Estimated by a model fitted to DFT

Formula; Method; Remark; Result
P63/mmc Ti2AlC(0001) on Fd-3m LaNi2(111); estimated r²SCAN+rVV10; -; work per unit area to separate the interface into two free surfaces 2.91 J m-2
Pd7Se2(001) deposited on IrGe(001); estimated r²SCAN+rVV10; -; work per unit area to separate the interface into two free surfaces 2.79 J m-2
MoGe2(101) deposited on ZrGe2(010); estimated r²SCAN+rVV10; -; work per unit area to separate the interface into two free surfaces 2.6 J m-2
TiGa3(112) deposited on CuCl(110); estimated r²SCAN+rVV10; this method failed a lab check: work of separation; work per unit area to separate the interface into two free surfaces 1.07 J m-2
Cu3Au(111) deposited on Pt3Te4(0001); estimated r²SCAN+rVV10; -; work per unit area to separate the interface into two free surfaces 1.31 J m-2
CaAg(010) deposited on RbSmS2(0001); estimated r²SCAN+rVV10; this method failed a lab check: work of separation; work per unit area to separate the interface into two free surfaces 0.3 J m-2
CaZnF4(101) deposited on Ba2TiO4(001); estimated r²SCAN+rVV10; -; work per unit area to separate the interface into two free surfaces 0.94 J m-2
La(111) on NbC(001) (rock salt structure); estimated r²SCAN+rVV10; this method has passed no lab check, and failed one on pairs that react; reversible work per unit area to separate the interface into two free surfaces 2.46 J m-2
TiAl(101)/TiSi(001) stack; estimated r²SCAN+rVV10; this method has passed no lab check, and failed one on pairs that react; reversible work per unit area to separate the interface into two free surfaces 3.05 J m-2
Pt2Si(100) deposited on Pt3Ge2(001); estimated r²SCAN+rVV10; -; work per unit area to separate the interface into two free surfaces 2.38 J m-2
Co2AlSi2(11-20) deposited on SrTiO3(110); estimated r²SCAN+rVV10; this method failed a lab check: work of separation; work per unit area to separate the interface into two free surfaces 1.33 J m-2
HfB2(10-11) deposited on K2Pt(110); estimated r²SCAN+rVV10; this method failed a lab check: work of separation; work per unit area to separate the interface into two free surfaces 1.57 J m-2